Machine-learning estimates, not calculations

Interstitial C diffusion in polar orthorhombic HfO2 (q = 0) was studied in surrogate r2SCAN, where its migration barrier equals 1.39 eV.
Within ML-estimated HSE06, a Ge-on-Si substitution complexed with a vanadium-on-C substitution in 3C-SiC is found to have a complex binding energy for EF at midgap (positive = bound) of 0.15 eV.